To the reader: each result here is what a machine-learned model estimates the named functional would give, not a calculation or measurement. Some random noise has been added.

We report the surrogate DFT-r2SCAN segregation energy (final minus initial energy as the dopant leaves the semiconductor interior for the best interface site) for the trimolybdenum silicide (A15)/silicon (111) heterointerface hosting a single N atom replacing Si (remark: an idealized interface) as -2.0 eV.
The surrogate DFT-HSE06 value of the binding energy for neutral defects (positive = bound) for the La_In-F_i complex in bixbyite In2O3 (Ia-3) is 0.7 eV.
The surrogate DFT-r2SCAN interfacial segregation energy for an extra H atom between lattice sites at the gallium (α-gallium)/silicon (111) interface (remark: an idealized interface) is -1.2 eV.
In the surrogate r2SCAN+rVV10 description of the gold (111)-on-rhombohedral oxyfluoride-type yttrium oxyfluoride (0001) interface carrying a sheet density of 1.2e15 Cl atoms per cm² (remark: this method failed a lab check: a work of adhesion's change between two substrates), the relaxed separation energy per unit area is 0.4 J/m2.
Surrogate DFT-HSE06 | the vacancy-centred As2P2V cluster in diamond cubic Si | total binding energy (fully separated minus clustered, neutral charge states throughout) | 7.0 eV
With the surrogate DFT-HSE06 functional, the overall cluster binding energy (all species neutral, positive when more stable than the fully separated parts) for a single SiGaV defect in diamond-cubic Ge (Fd-3m) works out to about 0.3 eV.
For a system consisting of the tin (100)/C49-type hafnium disilicide (111) boundary decorated with 3.5e14 atoms/cm² of O (remark: this method has passed no lab check, and failed one on pairs that react), the surrogate r2SCAN+rVV10 work of separation (relaxed, with the impurity staying on whichever surface gives the lower energy) is 0.97 J/m2.
The table lists the surrogate DFT-HSE06 binding energy (positive if they attract) (between neutral defects) for P on O's site next to interstitial Ti in Cu2O (Pn-3m) as about 1.5 eV.
With the surrogate r2SCAN+rVV10 functional, the impurity-modified work of separation for a film of niobium (110) on TiAl-terminated antiperovskite-type Ti3AlN (111) with 8.0e14 atoms/cm² of Ti at the interface (remark: this method has passed no lab check, and failed one on pairs that react) works out to 3.6 J/m2.
